Learned estimates of DFT results for possibly hypothetical materials (not simulated directly).

At the ML-r2SCAN+rVV10 level, WSe2(0001) deposited on SrZnF4(001) (remark: this method failed a lab check) shows a work of separation of 0.3 J/m².

According to ML-r2SCAN, BaRhZn3 (Imma) has a plasma frequency of 3.4 eV.

According to ML-r2SCAN+rVV10, a-Si–Al–O–N (27.6 at.% Si, 9.7 at.% Al, 48.9 at.% O and 13.8 at.% N) (remark: a learned potential made the glass) has a Young's modulus of 116 GPa.

According to an ML model of a dielectric-dependent hybrid+SOC, a β-Al1.25In0.5Ga0.25O3/β-Ga0.5Al1.5O3 heterostructure (substrate: β-Al0.25Ga1.75O3(−201)) (remark: this method failed a lab check) has an electron barrier from the first layer into the second of 0.6 eV.

According to ML-r2SCAN, the (Ir_Sr + Sr_Ir) defect complex in Sr2IrO4 (distrontium iridium tetroxide) (No. 148) (charge: 0) has an energy to exchange two nearby atoms of 3.7 eV.

According to ML-r2SCANh, CsK(ClO4)2 (R-3m) has a predicted band gap of 7.7 eV.

At the ML-r2SCAN level, AlCSSc (No. 33) shows a static dielectric constant of 16.

According to ML-r2SCAN, BeLi6O4 (No. 186) (at a temperature of 300 K) has an isotopically pure lattice thermal conductivity of 9 W/(m K).

At the ML-r2SCAN level, NSnTaTi2 (No. 63) shows a formation energy of -0.8 eV/atom.

According to ML-r2SCAN, the (P_Zr + Zr_P) defect complex in Fe2P2Zr (No. 139) (charge: 0) has an energy to exchange two nearby atoms of 5.1 eV.

According to ML-r2SCAN+rVV10, amorphous In39N33Sn28 oxide (remark: a learned potential made the glass) has a density of 5.9 g/cm³.

According to ML-SCAN, LiTaN2 (R-3m) has a predicted band gap of 1.5 eV.

At the ML-r2SCAN+rVV10 level, a neutral sulfur vacancy defect in Ag6MgS7W3 (No. 53) (at the S-rich extreme) shows a formation energy of 3.0 eV.

According to ML-r2SCAN, La2Si2O7 (lanthanum pyrosilicate) (No. 86) has a hole mass of 5 m_e.

According to ML-r2SCAN, the (10-10) surface of LaAgSn (P63mc) has an adsorption energy of H by r2SCAN of -0.6 eV.

According to ML-r2SCAN+rVV10, Na2LiBr3 (Immm) has an electron effective mass of 0.3 m_e.

At the ML-r2SCAN with HSE06 band edges level, antisite silicon on the phosphorus sublattice in Ca4P4Si (No. 137) (remark: further charges may be stable) shows a transition level above valence band (+1/0) of 0.4 eV.

According to ML-r2SCAN+U+rVV10, Ge2O3OsTi3 (No. 15) (remark: without LO-TO splitting) has a highest zone-center phonon of 584 cm-1.

At the ML-r2SCAN level, AuBi2GaO9Te (No. 54) shows a mean lattice thermal conductivity with one isotope of each element at 300 K by the Boltzmann equation in r2SCAN of 3.1 W/(m K).

At the ML-r2SCAN+rVV10 with HSE06 band edges level, substitutional fluorine on the oxygen site in O3SnTi (No. 11) (remark: further charges may be stable) shows a transition level above valence band (0/-1) of 2.7 eV.

At the ML-r2SCAN+U level, Co2OF2 (C2/c) shows an electron effective mass of 1.6 m_e.

According to ML-r2SCAN, Ag3Cl12KLi4 (No. 204) has a formation energy of -1.3 eV/atom.

According to ML-PBEsol, La2In (P-62c) has a resistivity at 300 K of 212 μΩ cm.

According to ML-r2SCAN with HSE06 band edges, V vacancy in Zr3V6Zn5Te4Se13 (I-4m2) (remark: further charges may be stable) has a transition level above valence band (0/-1) of 0.5 eV.